## interface of AgNbO3 with CaZrO3 on a (001) SrTiO3 substrate
an ML model of a dielectric-dependent hybrid + SOC results
remark: this method failed a lab check
CBO (second layer relative to the first layer): 2.77 eV

## RbInMo2O8 in C2/c
ML-r2SCAN results
predicted band gap E_g: 3.84 eV

## BiOCl monolayer/Fe(110)
ML-r2SCAN+rVV10 results
unrelaxed W_sep: 0.65 J m-2

## ZnCa2O3 in C2/c, #15, point defect Zn_i
an ML model of the study of a defect (r2SCAN, against HSE06's band edges) results
remark: further charges may be stable
defect formation energy for a midgap Fermi level, minimized over the allowed atomic chemical potentials: 1.98 eV

## CoMnGe5 in Cmcm, #63, (110) slab
ML-r2SCAN results
work function φ: 4.55 eV

## CrFe8Li16B7O32 in P1, #1
ML-r2SCAN+U results
bulk modulus K: 98 GPa

## SnO(001) with a NiAl(110) overlayer
ML-r2SCAN+rVV10 with HSE06 band edges results
Schottky barrier to the conduction band: -0.28 eV

## melt-quenched amorphous Mg0.58Zr0.42O1.42
ML-r2SCAN results
remark: a learned potential made the glass
static dielectric constant ε_0: 16.9